Rough figures, taken from calculations and perturbed at random

- Hf0.5Zr0.5O2 in hafnia's polar orthorhombic form, with Hf and Zr in alternate (001) planes, Al at a site normally held by Zr directly beside a single Ga atom replacing Hf: approximate HSE06 stabilization energy of the pair in Al_Zr(-1) + Ga_Hf(-1) → Al_Zr–Ga_Hf(-2) 0.37 eV
- m-HfO2, substitutional Sc on the Hf site and the Ba-on-Hf substitution on neighbouring sites: approximate HSE06 binding energy of the -3 complex 0.05 eV
- alpha-quartz GeO2, P_Ge-V_Ge pair: approximate HSE06 (remark: the host may rearrange around P_Ge–v_Ge(0); P_Ge–v_Ge can rearrange into a lower defect; v_Ge can rearrange into a lower defect) binding energy with pair and constituents neutral 3.71 eV
- baddeleyite (ZrO2), Ti substituting for Zr with one N atom in place of a host O atom as its nearest neighbour: approximate HSE06 fixed-charge binding energy for N_O(-1) + Ti_Zr(-1) → N_O–Ti_Zr(-2) -0.34 eV